Ta (110) on a ZrC (110) substrate by ML-r2SCAN+rVV10 (remark: this method failed a lab check) => separation work 4.93 J m-2
P3121 GaPO4(0001) on Fd-3m Si(111), fit 2 by ML-r2SCAN+rVV10 (remark: this method failed a lab check) => ideal work of separation (W_sep) 2.20 J m-2
NaAu4S3 (P4/mmm), (111) surface by ML-PBEsol => work function φ 5.05 eV
La0.5Y0.5Ga0.5Lu0.5O3/LaAl0.5Sc0.5O3 on NaSbO3(001) by an ML model of a dielectric-dependent hybrid+SOC (remark: this method failed a lab check) => hole barrier from La0.5Y0.5Ga0.5Lu0.5O3 into LaAl0.5Sc0.5O3 0.28 eV
SrBiO2F(10-1) surface (P2_1/m) by ML-r²SCAN => ionization potential (IP) 5.07 eV
Mn in the Al matrix (T = 800 K) by ML-r²SCAN => Gibbs energy of GB segregation -0.09 eV
IrAlGe(331) surface (F-43m) by an ML model of the study of adsorption in HSE06+D4 (starting from r2SCAN's structures) => HSE06-D4 adsorption energy of CH3 0.18 eV
ScNiGa2 in contact with Ge (001) by ML-r2SCAN with HSE06 band edges (remark: this method failed a lab check) => φ_Bn 0.32 eV
Ba2ZnCoO4(001) surface (P1) by ML-r2SCAN+U => ionization potential (IP) 3.29 eV
Be3Ru3SiP2(11-20) surface (P-62m) by ML-r²SCAN => work function φ 4.62 eV
a-SiO2 with a ZrMo overlayer by ML-r²SCAN (remark: a learned potential made the glass; this method failed a lab check) => metal gate effective work function 3.66 eV
MoMn3Ni12(001) surface (P4/mmm) by ML-r²SCAN => specific surface energy 2.39 J m-2
β-Al0.25In0.25Ga1.5O3/β-Al0.75In0.5Ga0.75O3 on β-Al0.25Ga1.75O3(001) by an ML model of a dielectric-dependent hybrid+SOC (remark: this method failed a lab check) => electron barrier from β-Al0.25In0.25Ga1.5O3 into β-Al0.75In0.5Ga0.75O3 0.02 eV
HfZrTiFe2Pt2W(110) surface (C2) by ML-r²SCAN => work function φ 3.91 eV
AgInS2 (P21/c), (010) surface, from the bulk band edges by ML-r²SCAN => ionization potential (IP) 5.94 eV
a-In0.9Ta0.1O1.6/GaN insulator-semiconductor interface by ML-r2SCAN with hybrid band edges (remark: a learned potential made the glass; this method failed a lab check) => electron barrier from GaN into In0.9Ta0.1O1.6 -1.25 eV
Be7NbS9 (Cm) by ML-r²SCAN => modulus of rigidity 52 GPa
a-Ti20.3Ca13.5Mg6O60.2 by ML-r²SCAN (remark: a learned potential made the glass) => static relative permittivity 18.6
Re (0001) on a NaCl (110) substrate by ML-r2SCAN+rVV10 (remark: this method failed a lab check) => separation work 0.60 J m-2
HfZrIn (I4mm) by ML-r²SCAN => bulk modulus K 103 GPa
Sb2S (0001) (P-3m1) covered by cubic HoTl (100) by ML-r2SCAN+rVV10 (remark: this method failed a lab check) => ideal work of separation (W_sep) 3.20 J m-2
amorphous Si64Ta29Y7 oxynitride with 18% N by ML-r²SCAN (remark: a learned potential made the glass) => form. energy -2.57 eV atom⁻¹
LaY2P3 (P-3m1) by ML-r2SCAN+rVV10 => bulk modulus K 86 GPa
a-Al20.8Si9.6Ba6Mg3.6O60 by ML-r2SCAN+rVV10 (remark: a learned potential made the glass) => Young's modulus (Y) 86 GPa
amorphous Si84Li16 oxide by ML-r2SCAN+rVV10 (remark: a learned potential made the glass) => density (d) 2.26 g/cm^3
ordered Hg0.5Cd0.25Zn0.25S (I-42m) by ML-r2SCAN+rVV10 => m_e* 0.103 mₑ
Y2Ti3O7S2 (Cmc2_1), Vac(O) defect, optimal growth conditions for forming the defect by ML-r2SCAN with HSE06 band edges (remark: further charges may be stable) => midgap formation energy 0.38 eV
Ru2Si3 (Pbcn), Sb(Si) defect by ML-r2SCAN with HSE06 band edges (remark: further charges may be stable) => (+/0) charge transition level above the VBM 1.08 eV
CaNH (I4/mcm) by ML-r²SCAN => hole effective mass 0.82 mₑ
SrSc2Te4 (Pnma), Vac(Te) defect by ML-r2SCAN+rVV10 with HSE06 band edges (remark: further charges may be stable) => (0/−) charge transition level above the VBM 1.24 eV
hexagonal Si3N4 (0001) covered by C15 YPt2 (111) by ML-r2SCAN+rVV10 (remark: this method failed a lab check) => ideal work of separation (W_sep) 3.69 J m-2
ZrGa2 on Si(110) by ML-r2SCAN with HSE06 band edges (remark: this method failed a lab check) => φ_Bn 0.34 eV